Estimates for ideal, clean interfaces

{"formula": "orthorhombic BaCu2S2 (101) covered by rhombohedral Bi2Se3 (0001)", "xc": "ML-estimated r²SCAN+rVV10", "work of separation per unit area [J m-2]": 0.5}
{"formula": "orthorhombic GeAsSe (001) covered by cubic NdZn (110)", "xc": "ML-estimated r²SCAN+rVV10", "remark": "this method failed a lab check: work of separation", "work of separation per unit area [J m-2]": 1.5}
{"formula": "Zn (0001) deposited on LaGaO3 (120) (orthorhombic perovskite structure)", "xc": "ML-estimated r²SCAN+rVV10", "remark": "this method failed a lab check: a work of adhesion's change between two substrates", "interface separation energy [J m-2]": 0.7}
{"formula": "hexagonal Cr2AlC (0001) covered by cubic Bi2Ir2O7 (111)", "xc": "ML-estimated r²SCAN+rVV10", "work of separation per unit area [J m-2]": 4.1}
{"formula": "cubic Ca3SnO (110) covered by cubic NaCl (110)", "xc": "ML-estimated r²SCAN+rVV10", "work of separation per unit area [J m-2]": 0.7}
{"formula": "cubic ScSb (100) covered by cubic Au (100)", "xc": "ML-estimated r²SCAN+rVV10", "work of separation per unit area [J m-2]": 1.9}
{"formula": "tetragonal BaCu2O2 (101) covered by monoclinic Al2O3 (100)", "xc": "ML-estimated r²SCAN+rVV10", "work of separation per unit area [J m-2]": 0.5}
{"formula": "rhombohedral Y6WO12 (10-11) covered by cubic Al (111)", "xc": "ML-estimated r²SCAN+rVV10", "remark": "this method failed a lab check: work of separation", "work of separation per unit area [J m-2]": 1.6}
{"formula": "tetragonal Ta2Si (101) covered by hexagonal NiSb (10-11)", "xc": "ML-estimated r²SCAN+rVV10", "work of separation per unit area [J m-2]": 3.5}
{"formula": "cubic CdTe (110) covered by cubic CeO2 (110)", "xc": "ML-estimated r²SCAN+rVV10", "work of separation per unit area [J m-2]": 0.5}
{"formula": "cubic ZrB12 (100) covered by cubic ThN (100)", "xc": "ML-estimated r²SCAN+rVV10", "work of separation per unit area [J m-2]": 3.6}
{"formula": "tetragonal La2BiO2 (103) covered by tetragonal Pa (110)", "xc": "ML-estimated r²SCAN+rVV10", "work of separation per unit area [J m-2]": 2.1}
{"formula": "Pnma Ru2Si(010) on F-43m CdSe(110)", "xc": "ML-estimated r²SCAN+rVV10", "remark": "this method failed a lab check: work of separation", "work of separation per unit area [J m-2]": 1.6}
{"formula": "I4/mcm Mo5Si3(100) on I41/amd Mo2N(001)", "xc": "ML-estimated r²SCAN+rVV10", "work of separation per unit area [J m-2]": 3.8}
{"formula": "rhombohedral CsGeI3 (11-20) covered by tetragonal NbAs (101)", "xc": "ML-estimated r²SCAN+rVV10", "remark": "this method failed a lab check: work of separation", "work of separation per unit area [J m-2]": 0.6}
{"formula": "orthorhombic ZrO2 (100) covered by tetragonal Ni2B (110)", "xc": "ML-estimated r²SCAN+rVV10", "remark": "this method failed a lab check: work of separation", "work of separation per unit area [J m-2]": 1.8}
{"formula": "cubic ZrRu (100) covered by cubic YbIn (111)", "xc": "ML-estimated r²SCAN+rVV10", "work of separation per unit area [J m-2]": 3.5}
{"formula": "Pm-3m ZrRh3(111) on P-6m2 WN(10-10)", "xc": "ML-estimated r²SCAN+rVV10", "work of separation per unit area [J m-2]": 3}
{"formula": "Pnma CoB(210) on P63/mmc Ru(10-10)", "xc": "ML-estimated r²SCAN+rVV10", "work of separation per unit area [J m-2]": 4.7}
{"formula": "Pnnm Pd2B(110) on P42/nmc Nb4O5(100)", "xc": "ML-estimated r²SCAN+rVV10", "work of separation per unit area [J m-2]": 3}
{"formula": "cubic TmIn3 (111) covered by cubic HfC (100)", "xc": "ML-estimated r²SCAN+rVV10", "work of separation per unit area [J m-2]": 1.7}
{"formula": "cubic TaC (100) covered by cubic PdSb2 (100)", "xc": "ML-estimated r²SCAN+rVV10", "work of separation per unit area [J m-2]": 1.2}
{"formula": "orthorhombic Ca2GeO4 (010) covered by cubic Rh (110)", "xc": "ML-estimated r²SCAN+rVV10", "remark": "this method failed a lab check: work of separation", "work of separation per unit area [J m-2]": 1.3}
{"formula": "orthorhombic Ag2SeO4 (001) covered by tetragonal In (101)", "xc": "ML-estimated r²SCAN+rVV10", "remark": "this method failed a lab check: work of separation", "work of separation per unit area [J m-2]": 1}